Machine-learning estimates for materials that may not exist

Q: What does ML-r2SCAN+rVV10 give for strontium(001) on top of α-MoB-type tungsten monoboride (110)?
A: The interface distance d_int is 2.23 Å.

Task: estimate the ML-r2SCAN+rVV10 result for V(110) on Mo-ended SrMoO3(001) (cubic perovskite structure).
Answer: interface distance d_int 1.50 Å

Q: What does ML-r2SCAN+rVV10 give for ruthenium(0001) on top of ZrO2-terminated cubic perovskite-type barium zirconate (001)?
A: The interface distance d_int is 2.21 Å.

Task: estimate the ML-r2SCAN+rVV10 result for molybdenum(110) on top of rock salt-type hafnium nitride (110).
Answer: interface distance d_int 2.18 Å

Q: What does ML-r2SCAN+rVV10 give for Cr(110) on HfSi2(111) (C49 structure)?
A: The interface distance d_int is 1.74 Å.

Task: estimate the ML-r2SCAN+rVV10 result for gallium(010) on top of titanium disilicide (111) (C49 type).
Answer: interface distance d_int 1.65 Å

Task: estimate the ML-r2SCAN+rVV10 result for Rh(001) on TiC(110) (rock salt structure).
Answer: interface distance d_int 1.48 Å

Task: estimate the ML-r2SCAN+rVV10 result for indium(101) on top of delafossite-type PdCoO2(01−11).
Answer: interface distance d_int 1.63 Å

Q: What does ML-r2SCAN+rVV10 give for copper(111) on top of CuAl2-type ditantalum silicide (112)?
A: The interface distance d_int is 1.81 Å.

Q: What does ML-r2SCAN+rVV10 give for ruthenium(0001) on top of fluorite-type nickel disilicide (111)?
A: The interface distance d_int is 1.87 Å.

Q: What does ML-r2SCAN+rVV10 give for ruthenium(0001) on top of C-terminated antiperovskite-type Ti3AlC(111)?
A: The interface distance d_int is 1.32 Å.

Task: estimate the ML-r2SCAN+rVV10 result for copper(111) on top of Mo-terminated rhombohedral MoB2-type molybdenum diboride (0001).
Answer: interface distance d_int 2.22 Å

Task: estimate the ML-r2SCAN+rVV10 result for Pd(111) on GaN(11−20) (wurtzite structure).
Answer: interface distance d_int 2.02 Å

Task: estimate the ML-r2SCAN+rVV10 result for CuAu(101) on ZrSi2(001) (C49 structure).
Answer: interface distance d_int 1.81 Å

Task: estimate the ML-r2SCAN+rVV10 result for Pt3Sn(111) on top of K-terminated cubic perovskite-type potassium magnesium fluoride (001).
Answer: interface distance d_int 2.98 Å

Task: estimate the ML-r2SCAN+rVV10 result for platinum(111) on top of Si-terminated FeSi-type cobalt monosilicide (111).
Answer: interface distance d_int 1.42 Å

Task: estimate the ML-r2SCAN+rVV10 result for Ti(0001) on ThO2(111) (fluorite structure).
Answer: interface distance d_int 1.24 Å

Q: What does ML-r2SCAN+rVV10 give for iridium(111) on top of Ti-terminated 211 MAX-type Ti2AlN(0001)?
A: The interface distance d_int is 2.18 Å.

Task: estimate the ML-r2SCAN+rVV10 result for strontium(111) on top of rock salt-type hafnium nitride (001).
Answer: interface distance d_int 2.88 Å

Q: What does ML-r2SCAN+rVV10 give for CuPd(110) on top of orthorhombic perovskite-type sodium tantalate (010)?
A: The interface distance d_int is 2.14 Å.

Task: estimate the ML-r2SCAN+rVV10 result for rhodium(111) on top of orthorhombic perovskite-type lanthanum indate (100).
Answer: interface distance d_int 1.72 Å

Task: estimate the ML-r2SCAN+rVV10 result for potassium(110) on top of rhombohedral trifluoride-type aluminum fluoride (11−20).
Answer: interface distance d_int 1.68 Å

Task: estimate the ML-r2SCAN+rVV10 result for titanium aluminide (101) on top of Sn-terminated 211 MAX-type titanium tin carbide (0001).
Answer: interface distance d_int 2.50 Å

Task: estimate the ML-r2SCAN+rVV10 result for iron(110) on top of ThH2-type diplatinum silicide (100).
Answer: interface distance d_int 2.04 Å

Task: estimate the ML-r2SCAN+rVV10 result for osmium(0001) on top of orthorhombic perovskite-type yttrium orthoaluminate (100).
Answer: interface distance d_int 2.06 Å

Task: estimate the ML-r2SCAN+rVV10 result for potassium(110) on top of Hf-terminated orthorhombic perovskite-type strontium hafnate (101).
Answer: interface distance d_int 2.04 Å

Q: What does ML-r2SCAN+rVV10 give for Pd(111) on Ti-ended CaTiO3(010) (orthorhombic perovskite structure)?
A: The interface distance d_int is 2.04 Å.

Q: What does ML-r2SCAN+rVV10 give for lead(111) on top of Sr-terminated orthorhombic perovskite-type strontium hafnate (010)?
A: The interface distance d_int is 2.97 Å.

Q: What does ML-r2SCAN+rVV10 give for NiAl(110) on NaCl(001) (rock salt structure)?
A: The interface distance d_int is 3.35 Å.

Task: estimate the ML-r2SCAN+rVV10 result for osmium(0001) on top of B-terminated CuAl2-type ditantalum boride (001).
Answer: interface distance d_int 1.54 Å

Q: What does ML-r2SCAN+rVV10 give for Cu3Au(111) on top of silicon carbide (10−10) (4H type)?
A: The interface distance d_int is 1.72 Å.

Task: estimate the ML-r2SCAN+rVV10 result for barium(110) on top of orthorhombic perovskite-type lanthanum scandate (001).
Answer: interface distance d_int 2.04 Å